Estimated by a model fitted to DFT

At the estimated HSE level, Na on Hf's site next to interstitial Cu in monoclinic HfO2 (P21/c) shows a binding energy (positive if they attract) (Fermi level at the conduction band's bottom) of 0.05 eV.
According to ML-predicted HSE, the F(i)-O(i) associate in low quartz (O2Si) (remark: shallow levels aren't counted) has a transition level above valence band (0/-1) of 3.04 eV.
According to ML-estimated HSE, the La(Ga)-N(O) associate in β-Ga2O3 has a binding energy (positive if they attract) (La_Ga(0) + N_O(0) → La_Ga–N_O(0)) of -0.35 eV.
According to estimated HSE, La on Ga's site next to a vacancy of N in wurtzite GaN (P63mc) (remark: shallow levels aren't counted) has a transition level above valence band (+3/+2) of 0.63 eV.
According to estimated HSE, the Fe(Al)-Te(N) associate in aluminum nitride AlN (remark: shallow levels aren't counted) has a transition level above valence band (+1/0) of 2.65 eV.
According to ML-estimated HSE, the Si(C)-V(Si) associate in 4H-CSi has a binding energy (positive if they attract) (Si_C(0) + v_Si(-2) → Si_C–v_Si(-2)) of 2.52 eV.
According to ML-HSE, the Sc(Zr)-W(Zr) associate in hafnium zirconium oxide HfZrO4 (No. 7) (ordered alloy) has a binding energy (positive if they attract) (Sc_Zr(-1) + W_Zr(-3) → Sc_Zr–W_Zr(-4)) of -0.29 eV.
According to ML-predicted HSE, the Cl(i)-Fe(i) associate in Si has a binding energy (positive if they attract) (Fermi level at the conduction band's bottom) of 0.7 eV.